ML-r²SCAN predicts that amorphous 73TiO2·15WO3·12SiO2 (remark: a learned potential made the glass) has a static dielectric constant of 20.
ML-r²SCAN gives amorphous 45Al2O3·35Y2O3·20P2O5 (remark: a learned potential made the glass) a static dielectric constant of 10.
ML-r²SCAN gives amorphous Ti58Sn31Al11 oxide (remark: a learned potential made the glass) a static dielectric constant of 21.
ML-r²SCAN gives amorphous In17Ta15Te28Se40 (remark: a learned potential made the glass) a static dielectric constant of 21.
ML-r²SCAN gives amorphous Hf0.7Sr0.3O0.68N0.68 (remark: a learned potential made the glass) a static dielectric constant of 19.
ML-r²SCAN predicts that amorphous 80.4HfO2·13.8ZrO2·5.8Nb2O5 (remark: a learned potential made the glass) has a static dielectric constant of 20.
ML-r²SCAN predicts that amorphous Sn54Zr24Si12In10 oxide (remark: a learned potential made the glass) has a static dielectric constant of 15.
ML-r²SCAN predicts that amorphous Ge6As32Sb6Te56 (remark: a learned potential made the glass) has a static dielectric constant of 26.
ML-r²SCAN gives amorphous Ge14Sb30Te24Se32 (remark: a learned potential made the glass) a static dielectric constant of 30.
ML-r²SCAN predicts that amorphous 33.6Y2O3·30.3Al2O3·36.1ZrO2 (remark: a learned potential made the glass) has a static dielectric constant of 16.
ML-r²SCAN predicts that amorphous 80.2TiO2·7B2O3·12.8ZrO2 (remark: a learned potential made the glass) has a static dielectric constant of 26.
ML-r²SCAN gives amorphous Si0.96Zr0.04O1.825N0.117 (remark: a learned potential made the glass) a static dielectric constant of 4.3.